Read every value below as a machine-learned estimate of what the stated method would give, not as a calculation or measurement. Some random noise has been added.

The work of separation (relaxed, with the impurity staying on whichever surface gives the lower energy) obtained with ML-predicted r2SCAN+rVV10 for Ru(0001) deposited over Zr impurities at 7.2e14 cm⁻² on MgO(110) (rock salt structure) (remark: this method failed a lab check: a work of adhesion's change between two substrates) is about 2.99 J/m2.
For an overlayer of TiN(001) on Si2N2O(110) (sinoite structure) with 7.9 atoms of F per square nanometre at the buried interface (remark: this method failed its lab check), the relaxed separation work at the ML-predicted r2SCAN+rVV10 level of theory is 1.6 J/m².
According to ML-predicted r2SCAN, the impurity-modified work of separation for a layer of Pd(111) on a substrate of PtCoO2(11-20) (delafossite structure) with N at a dose of 9.5e14 cm^-2 sandwiched between them (remark: not checked against measurements) equals about 1.3 J/m2.
Evaluating the interfacial work of separation (both surfaces relaxed, impurity retained by the one that binds it more strongly) for a layer of Tl(0001) on a substrate of molybdenum disilicide-type MoSi2(001) with 8.8 atoms/nm² of O sandwiched between them (remark: this method has passed no lab check, and failed one on pairs that react) with ML-predicted r2SCAN+rVV10 gives 1.5 J/m2.
The ML-predicted r2SCAN+rVV10 prediction for the relaxed work of separation of Ti(0001) deposited over an amount of S equivalent to 1/4 ML on Sr-ended orthorhombic perovskite-type SrHfO3(010) (remark: this method failed a lab check: a work of adhesion's change between two substrates) is 1.4 J/m².
System: Pb(111) in contact with B-ended aluminium diboride-type TaB2(0001) across an interface containing 1.3e15 O atoms per square centimetre (remark: not checked against measurements); functional: ML-predicted r2SCAN; film-substrate work of separation (including relaxation, with the impurity remaining on the surface where it is more stable): 1.09 J/m2.
For a layer of Sn(100) on a substrate of rock salt-type TaN(001) with 0.80 ML of B sandwiched between them (remark: not checked against measurements), ML-predicted r2SCAN gives the relaxed separation work as 1.0 J/m².
Evaluating the relaxed separation energy per unit area for the W(110)/LaScO3(100) (orthorhombic perovskite structure) interface after the addition of 9.8e14 atoms/cm² of N (remark: this method failed a lab check: a work of adhesion's change between two substrates) with ML-predicted r2SCAN+rVV10 gives 1.86 J/m2.
